Machine-learning estimates, not calculations

According to estimated HSE06, tellurium at a germanium site next to a germanium vacancy in Ge-I has a Fermi-level-dependent binding energy at the conduction band's bottom of 2.7 eV.
According to ML-HSE06, Hf at a site normally held by Ga and Ag occupying one Ga site on neighbouring sites in wurtzite GaN has a binding energy (positive if they attract) (Fermi level at the valence band's top) of 0.01 eV.
According to ML-predicted r2SCAN, the +2 state of C on P moving with a neighbouring V_P in zinc-blende InP has a diffusion barrier of 2.23 eV.
At the ML-HSE06 level, the Ta_Mo substitutional defect as a nearest neighbour of Ga substituting for Mo in bulk 2H-MoS2 (remark: shallow levels aren't counted) shows a 0/-1 level below the conduction band minimum of 1.32 eV.
According to ML-predicted HSE06, the nearest-neighbour configuration of the V_Te defect and an interstitial F atom in zinc-blende CdTe (remark: shallow levels aren't counted) has a distance of the +1/-1 level below the conduction band of 0.15 eV.
According to estimated HSE06, a Cl_Se substitution next to Si replacing a Zn atom in zinc-blende ZnSe has a binding energy for E_F pinned at the conduction band's bottom of 0.67 eV.
According to estimated HSE06, an extra N atom between lattice sites adjacent to the As_N substitutional defect in wurtzite AlN (P63mc) (remark: shallow levels aren't counted) has an energy of the +4/+3 transition above the valence band top of 0.25 eV.
At the ML-predicted HSE06 level, Y on the W site beside Si in place of one W atom in bulk 2H-WS2 (remark: shallow levels aren't counted) shows a -2/-3 level relative to the VBM of 1.28 eV.
At the ML-predicted HSE06 level, a nearest-neighbor pair of a beryllium interstitial and potassium substituting for zirconium in monoclinic ZrO2 (P21/c) shows a binding energy (positive if they attract) (Fermi level at mid-gap) of 1.82 eV.
At the estimated HSE06 level, the Cl_C-Li_i pair in diamond (C) shows a fixed-charge binding energy (q = +3) of -0.95 eV.
At the estimated HSE06 level, Te in place of one O atom beside Li substituting for Al in alpha-Al2O3 shows a binding energy evaluated at the conduction band's bottom of 0.6 eV.
According to surrogate HSE06, Ga on the In sublattice and Te occupying one O site on neighbouring sites in bixbyite In2O3 has a E_B (neutral) of 0.71 eV.
According to estimated HSE06, substitutional platinum on the silicon sublattice paired with an extra, interstitial cobalt atom in c-Si has a binding energy evaluated at the valence band's top of 0.19 eV.
According to estimated HSE06 hybrid DFT, interstitial vanadium diffusion in bulk 2H-Se$_2$W (P6$_3$/mmc) (charge state +1) has a migration barrier of 1.26 eV.
According to ML-HSE06, titanium at a tin site beside an antimony atom occupying a tin site in rutile SnO2 (P42/mnm) has a binding energy of the pair in charge state +1 of 0.08 eV.
At the ML-HSE06 level, the nearest-neighbour configuration of an interstitial O atom and the Re_Ga substitutional defect in β-Ga2O3 (C2/m) (remark: shallow levels aren't counted) shows a thermodynamic 0/-1 level above the valence band of 3.48 eV.